Within ML-DFT (r2SCAN), BaBi(SO<sub>3</sub>)<sub>2</sub>Cl (Pm) is found to have a ΣI_IR of 7084 km/mol.
Within ML-DFT (r2SCAN), MgCo<sub>2</sub>Se<sub>4</sub> (Fd-3m) is found to have a ΣI_IR of 327 km/mol.